## As6 Hf4 Mn1 O24 (space group R-3)
ML-r2SCAN+U shifted to the HSE06 gap results
direct-transition absorption coefficient α(589 nm): 0.0 per μm

## F1 H4 Li5 (space group R-3m)
ML-r2SCAN shifted to the HSE06 gap results
direct-transition absorption coefficient α(589 nm): 0.0 per μm

## Er1 K2 O8 P1 W1 (space group Ibca)
ML-r2SCAN shifted to the HSE06 gap results
direct-transition absorption coefficient α(589 nm): 0.0 per μm

## Co4 O24 Sr3 W3 Zn6 (space group R3m)
ML-r2SCAN+U shifted to the HSE06 gap results
direct-transition absorption coefficient α(589 nm): 0.0 per μm

## V2Ag3Ge6Sb3Se22 (space group P-1)
ML-r2SCAN shifted to the HSE06 gap results
direct-transition absorption coefficient α(589 nm): 7.6 per μm

## Na2 O1 (space group Pn-3m)
ML-r2SCAN shifted to the HSE06 gap results
direct-transition absorption coefficient α(589 nm): 0.0 per μm

## ZnSn2Cl6 (space group C2/c)
ML-r2SCAN shifted to the HSE06 gap results
direct-transition absorption coefficient α(589 nm): 0.0 per μm

## B17 H17 Si3 (space group P-1)
ML-r2SCAN+rVV10 shifted to the HSE06 gap results
direct-transition absorption coefficient α(589 nm): 0.0 per μm

## As7 F11 O5 (space group C2)
ML-r2SCAN shifted to the HSE06 gap results
direct-transition absorption coefficient α(589 nm): 0.0 per μm

## Br3 Ce2 N1 (space group C2/m)
ML-r2SCAN+rVV10 shifted to the HSE06 gap results
direct-transition absorption coefficient α(589 nm): 3.7 per μm

## Sc4N2Se3 (space group C2/c)
ML-r2SCAN shifted to the HSE06 gap results
direct-transition absorption coefficient α(589 nm): 0.0 per μm

## Ca1 Mn1 N3 Ti1 (space group C2/c)
ML-r2SCAN shifted to the HSE06 gap results
direct-transition absorption coefficient α(589 nm): 10.4 per μm

## As1 La3 Li6 Rb3 Sb7 (space group P-3m1)
ML-r2SCAN shifted to the HSE06 gap results
direct-transition absorption coefficient α(589 nm): 20.6 per μm

## Hf1 O6 Ti2 (space group Cm)
ML-r2SCAN shifted to the HSE06 gap results
direct-transition absorption coefficient α(589 nm): 0.0 per μm

## ordered CsAuPSb$_3$ (space group C2)
ML-r2SCAN shifted to the HSE06 gap results
direct-transition absorption coefficient α(589 nm): 28.1 per μm

## C$_{16}$H$_{14}$Cl$_2$O$_3$ (space group P-1)
ML-r2SCAN+rVV10 shifted to the HSE06 gap results
direct-transition absorption coefficient α(589 nm): 0.0 per μm

## H30C25Br3N3O6 (space group C2)
ML-r2SCAN+rVV10 shifted to the HSE06 gap results
direct-transition absorption coefficient α(589 nm): 0.0 per μm

## Ag1 F6 Na5 (space group C2/m)
ML-r2SCAN shifted to the HSE06 gap results
direct-transition absorption coefficient α(589 nm): 0.0 per μm

## C20H15IN2OS (space group P-1)
ML-r2SCAN+rVV10 shifted to the HSE06 gap results
direct-transition absorption coefficient α(589 nm): 0.0 per μm

## Nd2 O7 Si2 (space group P-1)
ML-r2SCAN shifted to the HSE06 gap results
direct-transition absorption coefficient α(589 nm): 0.0 per μm

## ScB3S6 (space group P63/m)
ML-r2SCAN+rVV10 shifted to the HSE06 gap results
direct-transition absorption coefficient α(589 nm): 0.0 per μm

## C4H6N4 (space group C2/c)
ML-r2SCAN+rVV10 shifted to the HSE06 gap results
direct-transition absorption coefficient α(589 nm): 0.0 per μm

## Ag3 F8 Mo2 Na5 O6 (space group P-1)
ML-r2SCAN shifted to the HSE06 gap results
direct-transition absorption coefficient α(589 nm): 0.0 per μm

## K1 Mn1 Na1 S5 W1 (space group P2$_1$/m)
ML-r2SCAN+rVV10 shifted to the HSE06 gap results
direct-transition absorption coefficient α(589 nm): 0.1 per μm

## Cl6 Cs1 Li1 U1 (space group P312)
ML-r2SCAN+U shifted to the HSE06 gap results
direct-transition absorption coefficient α(589 nm): 0.0 per μm

## C$_{11}$H$_8$NaAl$_3$O$_3$Cr (space group P-1)
ML-r2SCAN+rVV10 shifted to the HSE06 gap results
direct-transition absorption coefficient α(589 nm): 0.0 per μm

## Ba1 O12 Sr2 Y6 (space group P-6)
ML-r2SCAN shifted to the HSE06 gap results
direct-transition absorption coefficient α(589 nm): 0.0 per μm

## Fe1 O9 Tl1 V3 (space group P1)
ML-r2SCAN+U shifted to the HSE06 gap results
direct-transition absorption coefficient α(589 nm): 1.4 per μm

## Cl6 H6 S2 Sn1 (space group P321)
ML-r2SCAN+rVV10 shifted to the HSE06 gap results
direct-transition absorption coefficient α(589 nm): 0.0 per μm

## C1 Nd1 O3 (space group Pmmn)
ML-r2SCAN shifted to the HSE06 gap results
direct-transition absorption coefficient α(589 nm): 0.0 per μm

## C$_{16}$H$_8$Cl$_2$F$_4$P$_2$ (space group P-1)
ML-r2SCAN+rVV10 shifted to the HSE06 gap results
direct-transition absorption coefficient α(589 nm): 0.0 per μm

## C$_5$H$_6$N$_2$NiO$_6$ (space group P-1)
ML-r2SCAN+U shifted to the HSE06 gap results
direct-transition absorption coefficient α(589 nm): 0.0 per μm